Surrogate-model predictions for possibly hypothetical materials (not first-principles results)

With ML-HSE06, we obtain for K5Sr2Li2Tm2Te5 (P-3m1) (remark: 4f levels left out) a predicted band-gap energy of 0.00 eV.

With ML-HSE06, we obtain for Ba3CeU2O9 (P3m1) a predicted band-gap energy of 1.96 eV.

Calculations on Cu2CdGeTe2S2 (Pmn21) with ML-HSE06 yield a predicted band-gap energy of 1.18 eV.

With ML-HSE06, we obtain for Ca2SnO4 (I4/mmm) a predicted band-gap energy of 4.34 eV.

Calculations on AcCrF5 (Immm) with ML-HSE06 yield a predicted band-gap energy of 4.22 eV.

With ML-HSE06, we obtain for Na2KTaS4 (Fddd) a predicted band-gap energy of 3.65 eV.

Calculations on Ra3GaN3 (Pnma) with ML-HSEsol yield a predicted band-gap energy of 1.26 eV.

With ML-HSE06, we obtain for Mn3CuRu4O12 (Cm) a predicted band-gap energy of 0.54 eV.